Estimated by a model fitted to DFT

At the ML-predicted hybrid DFT (HSE06) level, the copper–sulfur complex (Cu_Ga–S_O) in monoclinic Ga2O3 shows a binding energy (positive if they attract) (Cu_Ga(0) + S_O(+4) → Cu_Ga–S_O(+4)) of 3.2 eV.
According to ML-predicted hybrid DFT (HSE06), Sc on Ge's site next to Sc on Ge's site in zinc-blende SiGe [F-43m] (an ordered alloy) (remark: shallow levels aren't counted) has a transition level below conduction band (0/-1) of 1.04 eV.
At the ML-hybrid DFT (HSE06) level, the germanium–magnesium complex (Ge_Al–Mg_Al) in θ-Al2O3 shows a binding energy (positive if they attract) (Ge_Al(+1) + Mg_Al(-1) → Ge_Al–Mg_Al(0)) of 0.6 eV.
At the surrogate hybrid DFT (HSE06) level, the iron–titanium complex (Fe_B–Ti_B) in zinc blende BN (remark: shallow levels aren't counted) shows a transition level above valence band (+1/0) of 2.89 eV.